Formula	Space group	Case	Theory	Remark	Result
monoclinic Ba$_3$InCoSi$_3$	Cm, No. 8	-	ML-r2SCAN meta-GGA	-	K$_0$ 34.2 GPa
orthorhombic YZr$_3$N$_4$	Cmmm, No. 65	-	ML-r2SCAN meta-GGA	-	formation energy per atom -1.94 eV atom⁻¹
BaTiO$_3$(11$\bar{2}$0) [R3m] with a ZrW$_2$(100) [Fd$\bar{3}$m] overlayer	-	-	ML-r2SCAN+rVV10 with HSE06 band edges	this method failed a lab check	φ$_{Bn}$ 0.27 eV
Al	Fm-3m	dilute Ti solute	ML-r2SCAN meta-GGA	-	solution energy E$_{sol}$ (elemental solute reference) -1.15 eV
Te$_2$SO$_7$(010) [Pmn2$_1$] grown on ThOTe(001) [P4/nmm]	-	-	ML-r2SCAN+rVV10 with HSE06 band edges	-	valence band offset (film relative to the substrate) -4.31 eV
trigonal Ru$_2$P$_2$Se	P$\bar{3}$, No. 147	-	ML-r2SCAN+rVV10	-	predicted band-gap energy 0.00 eV
monoclinic CuMgV$_2$O$_6$	C2, No. 5	hydrogen interstitial defect (H$_{\mathrm{i}}$)	ML-HSE06 hybrid DFT	further charges may be stable	(0/1-) charge transition level above the VBM 1.84 eV
Zr-doped Ti at 800 K	-	-	ML-r2SCAN meta-GGA	-	grain boundary segregation free energy -0.16 eV
AuZn/AlGaN$_2$(000$\bar{1}$) stack	-	-	ML-r2SCAN meta-GGA	-	interfacial energy 1.49 J/m2
tetragonal RbZnSb	P4/nmm, No. 129	-	ML-r2SCAN+rVV10	-	K$_0$ 24.0 GPa
triclinic Sr$_8$CeZr$_7$O$_{24}$	P$\bar{1}$, No. 2	-	ML-HSE06 hybrid DFT	-	predicted band-gap energy 4.38 eV
amorphous Sr48Bi44Zr8 oxide	-	-	ML-r2SCAN+rVV10	a learned potential made the glass	formation energy per atom (E$_{form}$) -2.28 eV atom⁻¹